Machine-learning estimates, not calculations

* Fm-3m Cu(100) on F-43m CdS(100): ML-estimated r²SCAN+rVV10 (remark: this method failed a lab check: work of separation) work of separation (WoS) 1.97 J/m^2
* P6/mmm YSi2(11-20) on I4/mmm Pt2Si(100): ML-estimated r²SCAN+rVV10 work of separation (WoS) 2.45 J/m^2
* fcc Co(110)/orthorhombic Ag3PS4(100) stack: ML-estimated r²SCAN+rVV10 (remark: this method failed a lab check: work of separation) work of separation (WoS) 1.89 J/m^2
* tetragonal FePt(100)/orthorhombic Ca3GeO(121) stack: ML-estimated r²SCAN+rVV10 (remark: this method failed a lab check: work of separation) work of separation (WoS) 1.95 J/m^2
* tetragonal Zr5Te4(100)/α-Ti2Se(010) stack: ML-estimated r²SCAN+rVV10 work of separation (WoS) 1.16 J/m^2
* cubic ScSe(100)/monoclinic SrNb2O6(010) stack: ML-estimated r²SCAN+rVV10 (remark: this method failed a lab check: work of separation) work of separation (WoS) 1.08 J/m^2
* film of Pt(001) on Sr-terminated SrMoO3(001) (cubic perovskite type): ML-estimated r²SCAN+rVV10 (remark: this method has passed no lab check, and failed one on pairs that react) interfacial cleavage energy 2.01 J/m^2
* tetragonal Zr3GeO8(001)/rhombohedral NaYS2(10-14) stack: ML-estimated r²SCAN+rVV10 work of separation (WoS) 0.89 J/m^2
* Fm-3m InTe(100) on P-3m1 PtS2(0001): ML-estimated r²SCAN+rVV10 (remark: this method failed a lab check: work of separation) work of separation (WoS) 0.39 J/m^2
* cubic MgAu(100)/tetragonal YSi2(101) stack: ML-estimated r²SCAN+rVV10 work of separation (WoS) 2.2 J/m^2
* cubic FeRh(110)/cubic PtSn2(110) stack: ML-estimated r²SCAN+rVV10 work of separation (WoS) 2.6 J/m^2
* hexagonal Sr(0001)/hexagonal ScB2(11-20) stack: ML-estimated r²SCAN+rVV10 work of separation (WoS) 1.96 J/m^2